{"formula": "amorphous Ge19Si8Sb4S56Se13", "xc": "an ML model of a learned potential", "density [g/cm³]": 2.62}
{"formula": "TaZr deposited on a-HfO2, interfacial oxygen 7 nm⁻²", "xc": "ML-r²SCAN", "remark": "a learned potential made the glass; this method failed a lab check", "effective work function [eV]": 3.52}